The numbers that follow are not calculations or measurements: all are machine-learned estimates of what the specified method would give. Some random noise has been added.

The relaxed separation work (lower of the values for leaving the impurity on the film or on the substrate) that ML-predicted DFT-r2SCAN assigns to Os(0001) deposited over Si at 10.1 atoms per nm² on CaF2(111) (fluorite type) (remark: not checked against measurements) is about 0.34 J m-2.
Going by ML-predicted DFT-r2SCAN, the relaxed work of separation (cost per unit area of detaching the film, with the impurity on the more favourable face) for the Ag(001)/VC(001) (rock salt type) boundary decorated with S impurities at 2.6e14 cm⁻² (remark: not checked against measurements) should be 0.43 J m-2.
The table lists the ML-predicted DFT-r2SCAN relaxed adhesion energy (work per area to split the interface, minimized over which surface keeps the impurity) for the Sr(111)/TaN-terminated Ta2N(-12-11) (ε-Fe2N type) stack with 12.7 atoms/nm² of Cl between the layers (remark: not checked against measurements) as about 0.4 J m-2.
Note that the ML-predicted r2SCAN+rVV10 relaxed work of separation (cost per unit area of detaching the film, with the impurity on the more favourable face) for Y2SiO5(001) (X2 oxyorthosilicate type) covered first with an amount of Cr equivalent to 0.29 ML and then with Cr(110) (remark: this method failed a lab check: a work of adhesion's change between two substrates) is about 1.7 J m-2.
Going by ML-predicted r2SCAN+rVV10, the work of separation (relaxed, with the impurity staying on whichever surface gives the lower energy) for Ta(110) on HfC(001) (rock salt type) with 0.43 ML of F trapped beneath the film (remark: this method has passed no lab check, and failed one on pairs that react) should be about 1.4 J m-2.
At the ML-predicted r2SCAN+rVV10 level, the work of separation (relaxed separated slabs minus the joined interface, per unit area, with the impurity on its preferred side) for the Cd(0001)/LiNbO3(11-20) (lithium niobate type) boundary decorated with S at an areal density of 13.5 nm^-2 (remark: this method failed a lab check: a work of adhesion's change between two substrates) is 0.56 J m-2.
We consider TiN(001) on TiSi2(111) (C49 structure) with P at 10.2 atoms per nm² trapped beneath the film (remark: not checked against measurements), for which the ML-predicted DFT-r2SCAN interfacial work of separation (both surfaces relaxed, impurity retained by the one that binds it more strongly) is 0.7 J m-2.
Property: impurity-modified work of separation; system: Ag(111) in contact with B-terminated TiB2(0001) (aluminium diboride type) across an interface containing 10.8 atoms of H per square nanometre (remark: this method has passed no lab check, and failed one on pairs that react); ML-predicted r2SCAN+rVV10 value: about 1.0 J m-2.
Property: relaxed work of adhesion; system: Pd(111) on BaO-terminated BaSnO3(001) (cubic perovskite type) with Cl impurities at 5.9e14 cm⁻² between them (remark: this method failed a lab check: a work of adhesion's change between two substrates); ML-predicted r2SCAN+rVV10 value: about 0.5 J m-2.
The ML-predicted DFT-r2SCAN value of the work of adhesion (energy per area to part the interface into relaxed surfaces, leaving the impurity where the energy is lower) for a layer of Au(111) on a substrate of Ga2O3(11-20) (corundum structure) with O at 1/4 monolayer coverage sandwiched between them (remark: not checked against measurements) is 0.99 J m-2.
ML-predicted DFT-r2SCAN | La(111) on TaC(110) (rock salt type) with Si at a coverage of 1.57 ML between them (remark: not checked against measurements) | relaxed work of separation (impurity left on the energetically preferred surface) | 2.90 J m-2
Turning to Bi(0001) on GaN(10-10) (wurtzite type) with 9.1 atoms/nm² of Cl trapped beneath the film (remark: not checked against measurements), the ML-predicted DFT-r2SCAN relaxed adhesion energy (work per area to split the interface, minimized over which surface keeps the impurity) amounts to 0.47 J m-2.
In ML-predicted DFT-r2SCAN, the impurity-modified work of separation associated with the Ni(111)/Si3N4(0001) (β-silicon nitride structure) stack with O at 0.44 monolayer coverage between the layers (remark: not checked against measurements) is 1.9 J m-2.
As for Cu(001)/V-terminated V2AlC(0001) (211 MAX type) with Mg at a coverage of 0.81 ML between film and substrate (remark: this method has passed no lab check, and failed one on pairs that react), the relaxed separation energy per unit area with ML-predicted r2SCAN+rVV10 comes out at 3.1 J m-2.
Result for the Ag(111)/CoSi2(111) (fluorite type) stack with Si at a coverage of 0.42 ML between the layers (remark: not checked against measurements), ML-predicted DFT-r2SCAN level, relaxed separation energy per unit area: 1.9 J m-2.
Turning to the Rh(001)/HfO2(-111) (baddeleyite structure) junction incorporating 4.6 H atoms per square nanometre (remark: this method failed a lab check: a work of adhesion's change between two substrates), the ML-predicted r2SCAN+rVV10 interfacial work of separation (both surfaces relaxed, impurity retained by the one that binds it more strongly) amounts to 1.3 J m-2.
For a layer of In(101) on a substrate of NbB(010) (CrB type) with 4.4e14 Cl atoms per square centimetre sandwiched between them (remark: not checked against measurements), the relaxed work of separation (impurity left on the energetically preferred surface) expected from ML-predicted DFT-r2SCAN is about 1.12 J m-2.
Method: ML-predicted DFT-r2SCAN; property: relaxed interfacial work of separation; structure: Rh(001) bonded to ZrSiO4(101) (zircon type) with Ti at a dose of 1.3e15 cm^-2 in between (remark: not checked against measurements); value: 1.9 J m-2.
